Estimates, from a fitted model

# ML-estimated bandgap [eV]
KAs(PS3)2, 2.82
TlRh3F10, 2.24
LaSe3Y, 1.57
B2CuS4, 1.55
Ba2HgSe3, 1.97
Ru0.96Ir0.04O2, 0.58
Rb2Ti0.9Rh0.1Cu2S4, 1.99
NaZnB3H12, 6.81
NaCeTe2, 1.81
K2In3Ag0.95Li0.05Se6, 1.75
Sn0.94P0.06O2, 4.07
CaCd2Bi2, 0.05
SnMn2As2, 0.52
CuB2Mo0.05S3.95O16, 3.46
Mo1.92W0.08SBr2, 1.49
La3InGe0.45Sn0.05S7, 2.53
SrK2GeO4, 4.78
MgK0.8Tl1.2H12Se2O14, 4.18
Cu2.85Li0.15NO0.396, 1.53
KGaTe2, 1.65
NdCoTeO, 0.89
Cs2AgBi0.59Sb0.41Br6, 2.15
Ba3CeNb3S12, 1.57
Ba5P3.5O0.5 (Pnma), 1.15
Ag1.9Na0.1CrO4, 1.80
CsCd(CO2)3, 4.09
Cs2Zn3S4, 3.98
Na3AlSb2, 1.13
Cs2Ge(PSe3)2, 1.88
KSb5O8, 3.06
Mg0.12Zn0.88O, 3.51
Rb2HfCl6, 5.25